Surrogate-model predictions for possibly hypothetical materials (not simulated directly):

Compound  Symmetry  Case  Method  Remark  Result
amorphous SnGeSiTe (atomic ratio Sn:Ge:Si:Te = 13:26:5:56)  -  -  ML-r2SCAN+rVV10  a learned potential made the glass  formation energy -0.01 eV/atom
La3PdTe2  I4/mmm  -  ML-r2SCAN+rVV10  -  plasma frequency 2.73 eV
MgCaTe2  C2/c  missing calcium atom, Δμ at the growth limit of lowest defect ΔHf  ML-r2SCAN with HSE06 band edges  further charges may be stable  formation energy with Fermi level in mid gap 0.17 eV
Si0.71875Ge0.25Sn0.03125/SiGe (Ge content 90.625%) heterojunction (substrate: Si0.25Ge0.75(001))  -  -  ML-HSE06 + SOC  this method failed a lab check  electron barrier from the first layer into the second 0.47 eV